Properties predicted by machine learning for known or invented materials (not calculations):

In2WO6 [P2/c], (120) surface by ML-r2SCAN => VBM depth below vacuum 7.22 eV
monoclinic Ba6SeS5 [C2/m, monoclinic], (110)-oriented surface by ML-r2SCAN => VBM depth below vacuum 4.36 eV
monoclinic SrMgB2O5 [C2, monoclinic], (001)-oriented surface by ML-r2SCAN => VBM depth below vacuum 4.67 eV
monoclinic Tl7Ge7PdAuS9 [Pm, monoclinic], (010)-oriented surface by ML-r2SCAN+rVV10 => VBM depth below vacuum 4.46 eV
orthorhombic Na2As3 [Fddd, orthorhombic], (110)-oriented surface by ML-r2SCAN => VBM depth below vacuum 3.76 eV
triclinic Gd3Lu3Pt2Se6O6 [P-1, triclinic], (1-10)-oriented surface by ML-r2SCAN => VBM depth below vacuum 4.95 eV
monoclinic SrSc2SiO6 [C2/c, monoclinic], (100)-oriented surface by ML-r2SCAN => VBM depth below vacuum 5.84 eV
monoclinic Na2Cr2AsS6 [C2/m, monoclinic], (131)-oriented surface by ML-r2SCAN+rVV10 => VBM depth below vacuum 5.25 eV
triclinic Li4CaMg2Si2N6 [P-1, triclinic], (1-10)-oriented surface by ML-r2SCAN => VBM depth below vacuum 3.39 eV
orthorhombic SrRh2O4 [Pnma, orthorhombic], (100)-oriented surface by ML-r2SCAN => VBM depth below vacuum 1.75 eV
MgB2C2 [P-3m1], (01-12) surface by ML-r2SCAN => VBM depth below vacuum 3.76 eV
tetragonal CaSrF4 [P4/mmm, tetragonal], (001)-oriented surface by ML-r2SCAN+rVV10 => VBM depth below vacuum 7.91 eV
triclinic PbInNbO5 [P-1, triclinic], (010)-oriented surface by ML-r2SCAN => VBM depth below vacuum 6.25 eV
rhombohedral YGaS3 [R-3c, rhombohedral], (10-14)-oriented surface by ML-r2SCAN => VBM depth below vacuum 6.34 eV
orthorhombic Cu2MnSiTe4 [Pmn21, orthorhombic], (010)-oriented surface by ML-r2SCAN+rVV10 => VBM depth below vacuum 4.91 eV
trigonal Ge2As2Te5 [P-3m1, trigonal], (0001)-oriented surface by ML-r2SCAN+rVV10 => VBM depth below vacuum 4.83 eV
orthorhombic dicalcium aluminate (Ca2Al2O5) [Fmmm, orthorhombic], (113)-oriented surface by ML-r2SCAN => VBM depth below vacuum 5.32 eV
K2InMoF6 [Pmmn], (001) surface by ML-r2SCAN+U => VBM depth below vacuum 4.97 eV
trigonal LaSc15In32O72 [P3, trigonal], (11-21)-oriented surface by ML-r2SCAN => VBM depth below vacuum 6.04 eV
monoclinic Cu3F8 [P21/c, monoclinic], (001)-oriented surface by ML-r2SCAN => VBM depth below vacuum 8.98 eV
orthorhombic SiGeBi8O18 [Cmcm, orthorhombic], (001)-oriented surface by ML-r2SCAN => VBM depth below vacuum 5.60 eV
monoclinic Zn2VO4 [P21/c, monoclinic], (110)-oriented surface by ML-r2SCAN => VBM depth below vacuum 4.81 eV
monoclinic Ba2Ca(BO3)2 [C2/m, monoclinic], (001)-oriented surface by ML-r2SCAN+rVV10 => VBM depth below vacuum 4.06 eV
orthorhombic Zn2TeSe [Pna21, orthorhombic], (010)-oriented surface by ML-r2SCAN+rVV10 => VBM depth below vacuum 5.69 eV
orthorhombic silicon monoselenide (SiSe) [Cmc21, orthorhombic], (010)-oriented surface by ML-r2SCAN+rVV10 => VBM depth below vacuum 4.97 eV
monoclinic NbVMoO6 [C2/c, monoclinic], (110)-oriented surface by ML-r2SCAN+U => VBM depth below vacuum 5.33 eV
rhombohedral RbTmS2 [R-3m, rhombohedral], (0001)-oriented surface by ML-r2SCAN+rVV10 (remark: 4f levels left out) => VBM depth below vacuum 1.74 eV
monoclinic LiCrGeTe3 [P21/c, monoclinic], (10-1)-oriented surface by ML-r2SCAN+rVV10 => VBM depth below vacuum 4.70 eV
tetragonal thallium(III) phosphate (TlPO4) [I41/amd, tetragonal], (100)-oriented surface by ML-r2SCAN => VBM depth below vacuum 8.18 eV
monoclinic CdMnSi2O6 [P21/c, monoclinic], (11-3)-oriented surface by ML-r2SCAN+U => VBM depth below vacuum 6.00 eV
RbCuNpSe3 [Cmcm], (170) surface by ML-r2SCAN+rVV10 => VBM depth below vacuum 4.24 eV
tetragonal strontium peroxide (SrO2) [I4/mmm, tetragonal], (001)-oriented surface by ML-r2SCAN => VBM depth below vacuum 5.08 eV